Machine-learning estimates, not calculations

When a H atom at an interstitial site beside an extra, interstitial C atom in zinc-blende GaAs [F-43m] is calculated with ML-HSE06, the binding energy of the +1 complex is 1.4 eV. When the nearest-neighbour pair of substitutional Sr on the Ga site and the Mo_Ga substitutional defect in beta-Ga2O3 [C2/m] is calculated with ML-HSE06, the binding energy at E_F = mid-gap is 0.83 eV. When the first-neighbour pair formed by O at an interstitial site and Si on the Ga sublattice in wurtzite GaN [P63mc] is calculated with ML-predicted HSE06, the association energy for Si_Ga(+1) + O_i(0) → Si_Ga–O_i(+1) is 0.29 eV. We ran ML-HSE06 on the Na-on-Zr substitution and a single Si atom replacing O on neighbouring sites in monoclinic ZrO2 [P21/c] and found that its energy lowering upon pairing, Na_Zr(-1) + Si_O(+6) → Na_Zr–Si_O(+5) is 3.93 eV. When substitutional Nb on the Al site directly beside substitutional I on the N site in w-AlN is calculated with ML-HSE06, the binding energy associated with I_N(0) + Nb_Al(0) → I_N–Nb_Al(0) is 1.67 eV. When the Al_Mo substitutional defect paired with a single N atom replacing S at nearest-neighbour distance in 2H-MoS2 [P63/mmc] is calculated with estimated HSE06, the binding energy (positive if they attract) (between neutral defects) is 0.43 eV. We ran ML-predicted HSE06 on beryllium substituting for hafnium paired with magnesium substituting for hafnium in monoclinic HfO2 and found that its binding energy of the neutral pair is 1.46 eV. When N on the Ge sublattice paired with a single P atom replacing Ge at nearest-neighbour distance in germanium is calculated with ML-HSE06, the binding energy, neutral complex from neutral partners is 1.47 eV. When the Ti-on-Zn substitution and the Na_i defect side by side in wurtzite ZnO is calculated with ML-predicted HSE06, the complex binding energy with E_F at the valence band's top is -0.96 eV. When the first-neighbour pair formed by the Ge-on-C substitution and the Pd_C substitutional defect in cubic diamond (C) is calculated with ML-predicted HSE06, the binding energy (positive if they attract) (Fermi level at mid-gap) is -0.22 eV. We ran ML-HSE06 on the 1NN complex of interstitial Co with one Li atom in an interstitial position in diamond cubic Si [Fd-3m] and found that its stabilization energy of the pair in Co_i(+1) + Li_i(+1) → Co_i–Li_i(+2) is -0.28 eV. When a nearest-neighbor pair of interstitial O and a La_In substitution in bixbyite In2O3 [Ia-3] is calculated with ML-predicted HSE06, the reaction energy gain for La_In(0) + O_i(-2) → La_In–O_i(-2) is 0.63 eV. When a complex of an Al_La substitution and a Ga_O substitution in hexagonal La2O3 is calculated with ML-HSE06, the binding energy at E_F = mid-gap is 1.78 eV. When the Li_Y-Co_i complex in bixbyite Y2O3 is calculated with ML-predicted HSE06, the reaction energy gain for Li_Y(-2) + Co_i(+1) → Li_Y–Co_i(-1) is 1.32 eV. When a complex of one B atom in place of a host Ge atom and the In_Ge substitutional defect at nearest-neighbour separation in rutile GeO2 [P42/mnm] is calculated with estimated HSE06, the binding energy, neutral complex from neutral partners is 1.15 eV. When a complex of the Cr interstitial and Sn at a site normally held by In at nearest-neighbour separation in zinc-blende InP is calculated with ML-predicted HSE06, the pair binding energy at total charge +1 is 0.12 eV. When Ba occupying one Si site adjacent to one Ge atom in place of a host Si atom in β-Si3N4 is calculated with ML-estimated HSE06, the defect-pair binding energy for Ba_Si(+2) + Ge_Si(0) → Ba_Si–Ge_Si(+2) is 0.21 eV. We ran estimated HSE06 on the H interstitial with an interstitial Ni atom as its nearest neighbour in α-Al2O3 [R-3c] and found that its complex binding energy with E_F at the conduction band's bottom is 0.35 eV. We ran ML-HSE06 on a single H interstitial and S on the F sublattice on neighbouring sites in fluorite CaF2 and found that its binding energy with pair and constituents neutral is 4.55 eV. When a nearest-neighbor pair of sodium substituting for titanium and calcium at a titanium site in rutile (TiO2) is calculated with estimated HSE06, the binding energy associated with Ca_Ti(-2) + Na_Ti(-3) → Ca_Ti–Na_Ti(-5) is -0.42 eV. When O on Sb's site next to a vacancy of Ga in cubic GaSb is calculated with surrogate HSE06, the stabilization energy of the pair in O_Sb(+1) + v_Ga(-1) → O_Sb–v_Ga(0) is 1.16 eV. When Si on As's site next to interstitial Na in CuAu-I ordered InGaAs2 (an ordered alloy) is calculated with surrogate HSE06, the energy gain upon Si_As(-1) + Na_i(+1) → Si_As–Na_i(0) is 0.37 eV. We ran ML-predicted HSE06 on the 1NN complex of one Ti atom in place of a host Sn atom with the N-on-O substitution in α-SnO [P4/nmm] and found that its binding energy (positive if they attract) (N_O(-1) + Ti_Sn(0) → N_O–Ti_Sn(-1)) is -0.02 eV. When a nearest-neighbor pair of La in place of one Ti atom and Fe at a Ti site in tetragonal SrTiO3 [I4/mcm] is calculated with estimated HSE06, the charge-conserving binding energy for Fe_Ti(+1) + La_Ti(0) → Fe_Ti–La_Ti(+1) is 0.29 eV. When C replacing a B atom paired with a F_i interstitial in cubic BN is calculated with ML-estimated HSE06, the binding energy (attraction positive) for C_B(-1) + F_i(-1) → C_B–F_i(-2) is 0.52 eV. When a complex of a single Ta atom replacing Si and one H atom in an interstitial position at nearest-neighbour separation in 4H-SiC [P63mc] is calculated with ML-predicted HSE06, the neutral-state association energy is 2.56 eV. When one Mg atom in place of a host Hf atom paired with the Si-on-Hf substitution at nearest-neighbour distance in hafnon, HfSiO4 is calculated with estimated HSE06, the binding energy (Fermi level at mid-gap) is 0.35 eV. We ran estimated HSE06 on iron replacing a silicon atom paired with nitrogen at an oxygen site in sinoite (Si2N2O) and found that its complex binding energy for total charge 0 is 1.12 eV. We ran estimated HSE06 on substitutional nickel on the aluminum sublattice paired with a V_Al vacancy in rhombohedral LaAlO3 and found that its binding energy for Ni_Al(+1) + v_Al(-3) → Ni_Al–v_Al(-2) is 0.69 eV. We ran estimated HSE06 on a single P atom replacing O and the Y-on-Zr substitution side by side in HfZrO4 [Pc] (an ordered alloy) and found that its charge-neutral pair binding energy is 2.52 eV. We ran ML-predicted HSE06 on niobium on the tungsten site next to an extra, interstitial lithium atom in bulk 2H-WSe2 and found that its Fermi-level-dependent binding energy at the valence band's top is 0.4 eV. We ran ML-estimated HSE06 on interstitial Fe directly beside the C_Sn substitutional defect in rutile SnO2 and found that its binding energy of the +3 complex is 1.87 eV.